ML estimates for real and hypothetical materials

compound, space group, system, theory, remark, result
Ca3ScAlSb4, P21, "Ca vacancy, in the growth that favours it most", ML-r2SCAN+rVV10 with HSE06 band edges, further charges may be stable, formation energy with the Fermi level at midgap 0.97 eV
BaIn2Se2S2, Cccm, at 300 K, ML-r2SCAN+rVV10, -, κL (isotopically pure) 2.43 W m-1 K-1
CsLi7Y2P2S11, "Cmcm, no. 63", -, ML-r2SCAN, -, r2SCAN-BTE orientationally averaged lattice thermal conductivity at 300 K in the isotopically pure limit 1.21 W m-1 K-1
BiCrSeO6, P-31c, -, ML-r2SCAN+U and HSE06, -, total (electronic + ionic) dielectric constant 24.6
Ti2Rh3Sn, "P-3m1, no. 164", (0001) face, ML-r2SCAN, -, work function 4.59 eV
InPS4(100) contacted by YPt3(100), -, -, ML-r2SCAN+rVV10 with HSE06 band edges, this method failed a lab check, n-type Schottky barrier 1.82 eV
MgInCl5, "C2/m, no. 12", -, ML-r2SCAN+U+rVV10, -, valence-band hole effective mass 3.4 m0
TiSe/CdS(0001) Schottky junction, -, -, ML-r2SCAN with HSE06 band edges, this method failed a lab check, n-type Schottky barrier -0.17 eV
interface between Cd(0001) and Bi2O3(010), -, -, ML-r2SCAN+rVV10, this method failed a lab check, separation work 0.46 J/m^2
Na4Bi3TaO12, R-3, -, "ML-r2SCAN, quasi-harmonic to first order", -, mean linear thermal expansion coefficient at 300 K from r2SCAN 14.8 10⁻⁶/K
PbTe2, "I4/mcm, no. 140", (213) face, ML-r2SCAN+rVV10, -, γ_surf 0.39 J/m^2
Nb5Ga4RuPt6Rh2, "P21/m, no. 11", -, ML-r2SCAN, -, compression modulus 225 GPa